A fitted model's guesses for real and hypothetical materials (not first-principles results).

With ML-r2SCAN meta-GGA, we obtain for Ir3Ni deposited on a-SiO2 (remark: a learned potential made the glass) a rigid work of separation of 0.6 J m⁻². With ML-r2SCAN+rVV10, we obtain for C4H6BFeF5N2 (space group C2/c) (remark: without LO-TO splitting) a maximum zone-center phonon frequency (no LO-TO splitting) of 3203 cm⁻¹.